Estimates for ideal, clean interfaces

According to ML-r2SCAN+rVV10, Bi(0001) on Mo-ended Mo2B(001) (CuAl2 structure) (remark: this method has passed no lab check, and failed one on pairs that react) has a work of separation (WoS) of 2.35 J m-2.
According to ML-r2SCAN+rVV10, 4H SiC(11-20) on P2/c YTaO4(001) has a work of interfacial separation of 2.85 J m-2.
According to ML-r2SCAN+rVV10, the Fm-3m Co (110)/Cmcm HfTe5 (010) interface has a work of interfacial separation of 1.34 J m-2.
At the ML-r2SCAN+rVV10 level, the Fm-3m Cs2GeF6 (110)/Fm-3m GeTe (110) interface shows a work of interfacial separation of 0.26 J m-2.
At the ML-r2SCAN+rVV10 level, Im-3m Fe(111) on R-3m KErS2(0001) (remark: this method failed a lab check: work of separation) shows a work of interfacial separation of 0.25 J m-2.
At the ML-r2SCAN+rVV10 level, the Fd-3m HfMo2 (111)/F-43m InSb (111)B interface (remark: this method failed a lab check: work of separation) shows a work of interfacial separation of 3.3 J m-2.
According to ML-r2SCAN+rVV10, the I4/mmm KrF2 (101)/Pmn21 Cu3AsS4 (010) interface has a work of interfacial separation of 0.7 J m-2.
According to ML-r2SCAN+rVV10, I4/m Zr5Te4(100) on Cmcm YGe3(001) has a work of interfacial separation of 1.27 J m-2.
According to ML-r2SCAN+rVV10, the P63/mmc Ru (10-10)/Fm-3m TbTe (100) interface has a work of interfacial separation of 2.83 J m-2.
At the ML-r2SCAN+rVV10 level, CuZn (110) on a corundum-structured Al2O3 (11−20) substrate (remark: this method failed a lab check: a work of adhesion's change between two substrates) shows a work of separation (WoS) of 0.99 J m-2.
According to ML-r2SCAN+rVV10, P6/mmm ScB2(10-11) on Pnma Co2Si(001) has a work of interfacial separation of 3.64 J m-2.
At the ML-r2SCAN+rVV10 level, the Fm-3m Au (111)/Fm-3m Co2MnAl (100) interface shows a work of interfacial separation of 3.38 J m-2.
At the ML-r2SCAN+rVV10 level, the Pm-3m TiRu (110)/Fm-3m InTe (111) interface shows a work of interfacial separation of 2.16 J m-2.
According to ML-r2SCAN+rVV10, I4/mcm W5Si3(110) on Pmc21 ScAlN2(010) [wurtzite (10-10)] (remark: this method failed a lab check: work of separation) has a work of interfacial separation of 2.74 J m-2.
According to ML-r2SCAN+rVV10, the Fm-3m Al (100)/R-3m LiPb (11-20) interface has a work of interfacial separation of 1.14 J m-2.
At the ML-r2SCAN+rVV10 level, the Fm-3m Co (111)/Pnna SnWO4 (010) interface (remark: this method failed a lab check: work of separation) shows a work of interfacial separation of 0.99 J m-2.
According to ML-r2SCAN+rVV10, the Fm-3m SrF2 (111)/I-42d CuInSe2 (101) interface has a work of interfacial separation of 0.24 J m-2.
At the ML-r2SCAN+rVV10 level, P6/mmm TaB2(0001) on Cmcm BaPdS2(110) (remark: this method failed a lab check: work of separation) shows a work of interfacial separation of 2.77 J m-2.
According to ML-r2SCAN+rVV10, P213 FeSi(100) on Pn-3m Ag2O(100) has a work of interfacial separation of 3.12 J m-2.
According to ML-r2SCAN+rVV10, P-1 Nb2Se9(010) on P21/c NdSe2(100) has a work of interfacial separation of 0.6 J m-2.
According to ML-r2SCAN+rVV10, Pt(001) on YF3(111) (β-YF3 structure) (remark: this method failed a lab check: a work of adhesion's change between two substrates) has a work of separation (WoS) of 0.6 J m-2.
At the ML-r2SCAN+rVV10 level, the Fd-3m Fe3O4 (100)/P4/mmm TiAl (001) interface shows a work of interfacial separation of 3.9 J m-2.
At the ML-r2SCAN+rVV10 level, P63mc PbI2(0001) on F-43m AlP(111)B shows a work of interfacial separation of 0.21 J m-2.
According to ML-r2SCAN+rVV10, the I4/m Nb21S8 (110)/Fm-3m Pt (110) interface has a work of interfacial separation of 6.25 J m-2.
According to ML-r2SCAN+rVV10, the Imma BaAg2 (121)/P6/mmm TiB2 (10-11) interface has a work of interfacial separation of 1.76 J m-2.
At the ML-r2SCAN+rVV10 level, the Cmcm NiB (010)/Pm-3m PrCd (110) interface shows a work of interfacial separation of 2.59 J m-2.
According to ML-r2SCAN+rVV10, the R-3c TeO3 (01-12)/Pmc21 ScAlN2 (010) [wurtzite (10-10)] interface has a work of interfacial separation of 3.33 J m-2.
According to ML-r2SCAN+rVV10, the Pm-3m RuAl (100)/Fm-3m HfO2 (111) interface (remark: this method failed a lab check: work of separation) has a work of interfacial separation of 2 J m-2.
According to ML-r2SCAN+rVV10, the Pm-3n V3Sb (110)/P63/mmc C (0001) interface has a work of interfacial separation of 1.75 J m-2.
According to ML-r2SCAN+rVV10, the I41/a BaMoO4 (112)/P21/c ZnAs2 (100) interface has a work of interfacial separation of 0.59 J m-2.
At the ML-r2SCAN+rVV10 level, P6/mmm ThIr5(0001) on P63/mmc Ti(10-11) shows a work of interfacial separation of 7.03 J m-2.
According to ML-r2SCAN+rVV10, the Fm-3m Ag (100)/C2/m TiO (001) interface has a work of interfacial separation of 1.71 J m-2.